Learned estimates of DFT results for real and hypothetical materials (not simulated directly)

Compound	Space group	Method	Width of hyperbolic range [eV]
In3La2Si4Zn	P-4m2, tetragonal	ML-r²SCAN	0.000